At the ML-r²SCAN level, Mn7Cd16NiB8 [R3m] shows a largest atomic moment of 3.43 μB.

At the ML-r²SCAN+rVV10 level, Cd<sub>2</sub>MnN<sub>2</sub> [#164] shows a largest atomic moment of 3.37 μB.

At the ML-r²SCAN level, VOsIr [#44] shows a largest atomic moment of 0.49 μB.

According to ML-r²SCAN+D4, Ca<sub>3</sub>GdTiVCr<sub>2</sub>Te<sub>6</sub> [#123] has a largest atomic moment of 7.0 μB.